Properties predicted by machine learning for real and hypothetical materials.

## MgAu2Ga2 (space group P4/nmm)
ML-r2SCAN meta-GGA results
lowest plasma frequency: 4.93 eV

## YZr2N3 (space group P-3m1)
ML-r2SCAN meta-GGA results
rms Fermi velocity: 8.3 ×10⁵ m/s

## CaGaH5 (space group Pnma)
ML-r2SCAN meta-GGA results
electron Frohlich coupling: 2.43

## Nb2Co2AlSb (space group I-42d)
ML-r2SCAN meta-GGA results
total infrared intensity: 5147 km/mol

## ZrAu2Pt (space group P4/mmm)
ML-r2SCAN meta-GGA results
Debye temperature: 213 K

## LaCoB3O7 (space group R3m)
ML-r2SCAN+U results
density: 4.92 g/cm³

## LaS2 (space group C2/c), Cl on S's site, in the growth that favours it most
ML-r2SCAN+rVV10 with HSE06 band edges results
remark: further charges may be stable
formation energy with Fermi level at valence band top (charge -1): 2.92 eV

## Fm-3m Au(111) on I-42m Cu2CdSnTe4(001)
ML-r2SCAN+rVV10 results
interface dipole: 0.67 eV

## Zr2CuNi3Ir12 (space group Ccce)
ML-r2SCAN meta-GGA results
elastic constant (C44): 178.0 GPa

## Y3Ti4Rh4 (space group Immm)
ML-r2SCAN meta-GGA results
interband ε2 (0.75 eV): 42.0

## Si/GaSb0.3125P0.6875 heterostructure (substrate: Ge(110))
ML-HSE06 with spin–orbit coupling results
estimated first layer's gap: 0.88 eV

## InGaVF6 (space group P312)
ML-r2SCAN+U and HSE06 results
largest harvesting figure: 0.16 GPa